# Properties predicted by machine learning for known or invented materials (not calculations)

Au2Cu3Ni (Cmmm)
functional: ML-DFT (r2SCAN)
bulk modulus: 168 GPa

AgAlTe2(101)/Y2S3(10-1) stack
functional: ML-r2SCAN+rVV10 with HSE06 band edges
valence offset (film less substrate): 0.9 eV

Sb (R-3m), Zr as a dilute alloying solute
functional: ML-r2SCAN+rVV10
heat of solution from its element: 0.3 eV

CoMnScSbO6 (R3), (10-11) surface
functional: ML-DFT (r2SCAN)
ionization potential: 4.8 eV

InCdPSe (R3m), T/K = 300
functional: ML-r2SCAN+rVV10
isotopically pure lattice thermal conductivity: 11 W/(m K)

Rh, Ag as a dilute alloying solute
functional: ML-DFT (r2SCAN)
heat of solution from its element: 1.1 eV

BaHoSb (I4/mmm), (001) surface
functional: ML-DFT (r2SCAN)
surface energy: 0.3 J/m2

CaN2H6Br2 (C2/m)
functional: ML-r2SCAN+U+rVV10
electron effective mass: 0.4 m_e